Estimated by a model fitted to DFT

Calculations on Pm-3m Ni3Si(100) on P4/nmm BiOF(001) with ML-estimated r2SCAN+rVV10 (remark: this method failed a lab check: work of separation) yield a W_sep of 1.06 J/m².
With ML-estimated r2SCAN+rVV10, we obtain for Cs2O(10-14) with a MgSiAs2(001) overlayer a W_sep of 1 J/m².
Calculations on RuAl(110) on MgCO3(10−14) (calcite structure) with ML-estimated r2SCAN+rVV10 (remark: this method failed a lab check: a work of adhesion's change between two substrates) yield a W_sep of 0.56 J/m².
Calculations on Na(111) with a PdGa(100) overlayer with ML-estimated r2SCAN+rVV10 yield a W_sep of 1.36 J/m².
With ML-estimated r2SCAN+rVV10, we obtain for Fm-3m RbCl(100) on Pbcn AlTaO4(010) a W_sep of 0.88 J/m².
Calculations on P63/mmc Os(0001) on Pna21 ZnCl2(110) with ML-estimated r2SCAN+rVV10 (remark: this method failed a lab check: work of separation) yield a W_sep of 0.83 J/m².
Calculations on AgI(110) with a BaPd(010) overlayer with ML-estimated r2SCAN+rVV10 (remark: this method failed a lab check: work of separation) yield a W_sep of 1.08 J/m².
With ML-estimated r2SCAN+rVV10, we obtain for Pt(100) with a Ti2InN(0001) overlayer a W_sep of 6.63 J/m².
With ML-estimated r2SCAN+rVV10, we obtain for P63/mmc Mg(0001) on Cmcm CrB(010) a W_sep of 3.2 J/m².
Calculations on ScPd3(111) with an YB6(111) overlayer with ML-estimated r2SCAN+rVV10 yield a W_sep of 3.77 J/m².
With ML-estimated r2SCAN+rVV10, we obtain for LuIr2(111) with a Ti8C5(0001) overlayer a W_sep of 5.62 J/m².
With ML-estimated r2SCAN+rVV10, we obtain for C2/c Cu6Sn5(001) on Pnma GdGaO3(100) (remark: this method failed a lab check: work of separation) a W_sep of 0.95 J/m².
With ML-estimated r2SCAN+rVV10, we obtain for Ge(110) with a Bi2Ir2O7(110) overlayer (remark: this method failed a lab check: work of separation) a W_sep of 2.11 J/m².
Calculations on Nb3Se4(10-10) with a Bi2Ir2O7(100) overlayer with ML-estimated r2SCAN+rVV10 yield a W_sep of 2.24 J/m².
Calculations on RbDyS2(10-14) with a Ta2N(10-10) overlayer with ML-estimated r2SCAN+rVV10 (remark: this method failed a lab check: work of separation) yield a W_sep of 1.65 J/m².
Calculations on Bi2O2S(110) with a TiRe(111) overlayer with ML-estimated r2SCAN+rVV10 (remark: this method failed a lab check: work of separation) yield a W_sep of 2.77 J/m².
With ML-estimated r2SCAN+rVV10, we obtain for Fm-3m Co(111) on Fm-3m NaI(100) (remark: this method failed a lab check: work of separation) a W_sep of 0.63 J/m².
With ML-estimated r2SCAN+rVV10, we obtain for Y3TaO7(110) with a RuO2(110) overlayer (remark: this method failed a lab check: work of separation) a W_sep of 1.48 J/m².
With ML-estimated r2SCAN+rVV10, we obtain for LuS(100) with a Ta(110) overlayer a W_sep of 2.43 J/m².
Calculations on ZrH2(101) with a Pd5B2(201) overlayer with ML-estimated r2SCAN+rVV10 yield a W_sep of 2.71 J/m².
With ML-estimated r2SCAN+rVV10, we obtain for ScRh3(100) with a Sc5Ge3(10-10) overlayer a W_sep of 4.66 J/m².
Calculations on Cr(110) in contact with PtCoO2(11−20) with ML-estimated r2SCAN+rVV10 (remark: this method has passed no lab check, and failed one on pairs that react) yield a W_sep of 3.91 J/m².
Calculations on Ho(10-10) with a Ti5Si3(10-11) overlayer with ML-estimated r2SCAN+rVV10 yield a W_sep of 3.03 J/m².
With ML-estimated r2SCAN+rVV10, we obtain for AlF3(11-20) with a Sr2NBr(10-14) overlayer a W_sep of 0.67 J/m².
Calculations on ε-GaSe(0001) with a HoRh(110) overlayer with ML-estimated r2SCAN+rVV10 (remark: this method failed a lab check: work of separation) yield a W_sep of 1.09 J/m².
With ML-estimated r2SCAN+rVV10, we obtain for I4/mmm SrGa4(101) on I4/mcm CoSn2(101) a W_sep of 1.48 J/m².
With ML-estimated r2SCAN+rVV10, we obtain for BP(110) with a MgF2(110) overlayer a W_sep of 0.33 J/m².
With ML-estimated r2SCAN+rVV10, we obtain for PmPo(100) with a TaB2(10-12) overlayer a W_sep of 2.27 J/m².
Calculations on PdCoO2(0001) with a fcc Co(110) overlayer with ML-estimated r2SCAN+rVV10 yield a W_sep of 4.64 J/m².
Calculations on LaNbO4(110) with a BaB2Se6(001) overlayer with ML-estimated r2SCAN+rVV10 yield a W_sep of 0.44 J/m².
With ML-estimated r2SCAN+rVV10, we obtain for RbHoO2(10-11) with a ZnSe(110) overlayer a W_sep of 0.74 J/m².
Calculations on hexagonal CdSe(0001)A with a WC(11-20) overlayer with ML-estimated r2SCAN+rVV10 (remark: this method failed a lab check: work of separation) yield a W_sep of 1.49 J/m².